Estimates, from a fitted model

For each compound: ML-estimated atomic volume [Å³]; ML-estimated Debye temperature θ_D [K]; ML-estimated fusion temperature [K]; ML-estimated thermal conductivity [W/mK]
CaB5S7F3 | 19.2, 270, 710, 2.38
Ca0.25Er0.1F2.75 | 16.0, 200, 310, 1.35
Dy4TiTe2Os4O27 | 13.5, 330, 1300, 2.09
Ca2SrTeO6 | 13.6, 480, 2300, 2.54
Cu2MgSn0.92Ge0.08Se4 | 24, 240, 1100, 2.46
Rb3SbTe4 | 42, 110, 810, 0.64
BN6Br2F5 | 17.1, 160, 280, 1.18
MnCo2(PO4)2 | 11.6, 460, 1300, 2.61
Sr2ZnRhO6 | 12.5, 370, 1600, 2.36
Na2.9Ag0.1MnPCO7 | 12.0, 430, 1100, 1.51
Mg23La6 | 27, 290, 990, 17.0
Pt3Pd4Cd6Be2Er3 | 17.8, 230, 1400, 28.7
CoH17S2IN5O4 | 10.3, 290, 490, 1.25
Li4Al3PbBrO2 | 16.6, 310, 1100, 4.32
ordered Li0.5K1.5MoO4 | 16.9, 280, 1100, 1.67
NO2AsCl6 (Cmmm) | 23, 160, 270, 1.01
AlH2Pb3Cl9O | 24, 150, 580, 0.406
AgTaNaO2F3 | 13.4, 240, 970, 0.99
CaO24Pb7Tm6 | 13.3, 360, 1800, 1.39
VSeN9 | 15.8, 220, 390, 2.35
MgLi2SnS4 | 22, 320, 1200, 4.38
CuV2Te4 | 23, 190, 1100, 1.37
BSb2C9N2Cl5F2 | 18.9, 170, 530, 1.59
Cs2TeBr4O2 (P21/c, No. 14) | 33, 110, 590, 0.427
Mn4Cs3Te2O12 (Pnma, No. 62) | 16.0, 300, 1400, 1.76
MnSr2OF6 | 13.2, 330, 1200, 1.25
CoH6N4O6 | 9.7, 310, 400, 1.53
ScPt2.97Rh0.03 | 15.5, 310, 2200, 27.5
ZnNa2PO4F | 12.0, 450, 1300, 1.90
CaHMnO5Sn (P212121, No. 19) | 11.0, 480, 1500, 2.56
Nd3H18C5Se6N2O21 | 11.6, 270, 640, 1.01
Li2MgH4 | 9.7, 740, 780, 6.2